Properties predicted by machine learning for possibly hypothetical materials.

Na6OsO6 [R-3, No. 148] was studied in ML-r²SCAN, where its net magnetization equals 0.133 T. ErTiNbGe2 [I-4m2, No. 119] was studied in ML-r²SCAN, where its reflectivity (633 nm) equals 50.6 %. ScSbS3 [Pnma, No. 62] was studied in ML-r2SCAN + SOC, where its CB spin-splitting coefficient α equals 0.0000 eV Å. Within ML-r²SCAN, NaNi2Si2 [I4/mmm] is found to have an ε″ (interband, 1 eV) of 23.7.